Estimated by a model fitted to DFT

estimated DFT (r2SCAN) gives Se hopping between interstitial positions in hafnium(IV) oxide in Pca21 (polar orthorhombic, doubly positive) a migration barrier of 1.66 eV.